# Machine-learning estimates for known or invented materials

At the ML-r2SCAN with HSE06 band edges level, the La$_{\mathrm{Ca}}$ defect in calcium indium oxide (CaIn$_2$O$_4$) (space group Fd$\bar{3}$m, cubic) (at the defect's most favorable μ limit) (remark: further charges may be stable) shows a formation energy with Fermi level in mid gap of -0.89 eV. At the ML model of the study of a defect (r2SCAN+rVV10, against HSE06's band edges) level, the H$_{\mathrm{i}}$ defect in MgZn$_2$Te$_2$Se (space group P3m1, trigonal) (remark: further charges may be stable) shows a defect's formation energy in mid-gap, under the growth that favours it of 1.74 eV. At the ML model of the study of a defect (r2SCAN, against HSE06's band edges, with one trapped carrier's self-interaction removed) level, interstitial Cl in BeSiN2 (space group Pna21) (remark: further charges may be stable) shows a defect's formation energy in mid-gap, under the growth that favours it of 8.67 eV. According to ML-r2SCAN with HSE06 band edges, the Li$_{\mathrm{Ba}}$ defect in BaV$_2$O$_5$(SeO$_3$) (space group Pnma, orthorhombic) (at the defect's most favorable μ limit) (remark: further charges may be stable) has a formation energy with Fermi level in mid gap of 1.44 eV. At the ML model of the study of a defect (r2SCAN, against HSE06's band edges) level, the N$_{\mathrm{O}}$ defect in Ag$_2$Ta$_4$O$_{11}$ (space group R$\bar{3}$c, rhombohedral) (remark: further charges may be stable) shows a defect's formation energy in mid-gap, under the growth that favours it of 3.67 eV. According to ML-r2SCAN+rVV10 with HSE06 band edges, the Ir$_{\mathrm{In}}$ defect in Bi$_3$InSn$_2$Se$_8$ (space group C2/m, monoclinic) (at the defect's most favorable μ limit) (remark: further charges may be stable) has a formation energy with Fermi level in mid gap of 1.02 eV. According to ML-r2SCAN with HSE06 band edges, the Li$_{\mathrm{Y}}$ defect in Y$_2$CuInSe$_4$ (space group Cmcm, orthorhombic) (at the defect's most favorable μ limit) (remark: further charges may be stable) has a formation energy with Fermi level in mid gap of 0.04 eV. At the ML-r2SCAN with HSE06 band edges level, the H$_{\mathrm{i}}$ defect in SrNb$_2$O$_4$ (space group Pbcm, orthorhombic) (at the defect's most favorable μ limit) (remark: further charges may be stable) shows a formation energy with Fermi level in mid gap of 1.66 eV.